Q: What does ML-r2SCAN give for LiAlSi$_{2}$C$_{3}$ [Cmc2$_{1}$]?
A: The static k value is 12.9.

Task: estimate the ML-r2SCAN result for La$_{4}$MnOS$_{6}$ [C2].
Answer: static k value 26.4

Task: estimate the ML-r²SCAN and r²SCAN+rVV10 result for CsAlS$_{3}$ [P2$_{1}$/c].
Answer: static k value 7.0

Q: What does ML-r2SCAN give for Ho3CuSiS7 [P-1]?
A: The static k value is 14.9.